Output of a DFT surrogate for known or invented materials (not calculations).

With ML-r2SCAN, we obtain for hexagonal LaPd₆Ge₄ (space group No. 187) an imaginary part of the dielectric constant at a wavelength of 633 nm of 16.4.

Calculations on hexagonal U₃Nb₇Mo₁₄ (space group No. 194) with ML-r2SCAN yield an imaginary part of the dielectric constant at a wavelength of 633 nm of 32.7.

Calculations on monoclinic La₈Co₂Pd₃ (space group No. 12) with ML-r2SCAN yield an imaginary part of the dielectric constant at a wavelength of 633 nm of 17.4.

Calculations on trigonal V₃AlCN (space group No. 164) with ML-r2SCAN yield an imaginary part of the dielectric constant at a wavelength of 633 nm of 19.7.

Calculations on tetragonal Y₂As₅Ge (space group No. 107) with ML-r2SCAN yield an imaginary part of the dielectric constant at a wavelength of 633 nm of 17.0.

With ML-r2SCAN, we obtain for hexagonal Ca₃Au₂Pb₃ (space group No. 189) an imaginary part of the dielectric constant at a wavelength of 633 nm of 14.1.

Calculations on tetragonal ordered Hf₀.₅Zr₀.₅Fe (space group No. 123) with ML-r2SCAN yield an imaginary part of the dielectric constant at a wavelength of 633 nm of 23.2.

With ML-r2SCAN, we obtain for orthorhombic Sr₂Pt₅Si₄ (space group No. 69) an imaginary part of the dielectric constant at a wavelength of 633 nm of 10.6.